compound, functional, remark, electron barrier [eV]
BaSi on GaN(0001), ML-r2SCAN with HSE06 band edges, this method failed a lab check, 0.35
Ge (110)–LaZn₄ interface, ML-r2SCAN with HSE06 band edges, this method failed a lab check, 0.54
"Si (111)–Hf₅Ga₃ interface, with Ge segregation", ML-r2SCAN with HSE06 band edges, this method failed a lab check, 0.37
ZnO (0001)–PtSn interface, ML-r2SCAN with HSE06 band edges, this method failed a lab check, -0.06
Ge (001)–Hf₅Ge₃ interface, ML-r2SCAN with HSE06 band edges, this method failed a lab check, 0.55
Si (001)–Ti₂Cu₃ interface, ML-r2SCAN with HSE06 band edges, this method failed a lab check, 0.34
"Si (111)–MgIn interface, with Ba segregation", ML-r2SCAN with HSE06 band edges, this method failed a lab check, 0.57
GaN (0001̄)–ScNi₂Ga interface, ML-r2SCAN with HSE06 band edges, this method failed a lab check, 0.38
Ge (001)–La₄Rh₃ interface, ML-r2SCAN with HSE06 band edges, this method failed a lab check, 0.26
F-terminated diamond (110)–LaB₆ interface, ML-r2SCAN with HSE06 band edges, this method failed a lab check, 0.60
ZnSe (001)–ErH₂ interface, ML-r2SCAN with HSE06 band edges, this method failed a lab check; 4f levels left out, 0.39
Mg2Er on SiGe(110), ML-r2SCAN with HSE06 band edges, this method failed a lab check; 4f levels left out, 0.55
InGaAs₂ (110)–V₂B₃ interface, ML-r2SCAN with HSE06 band edges, this method failed a lab check, -0.21
AlSb (001)–VNi₂Ga interface, ML-r2SCAN with HSE06 band edges, this method failed a lab check, 0.90
Ga₂AsP (001)–Ta₃B₄ interface, ML-r2SCAN with HSE06 band edges, this method failed a lab check, 1.05
CdZnTe₂ (001)–HfGa₃ interface, ML-r2SCAN with HSE06 band edges, this method failed a lab check, 0.65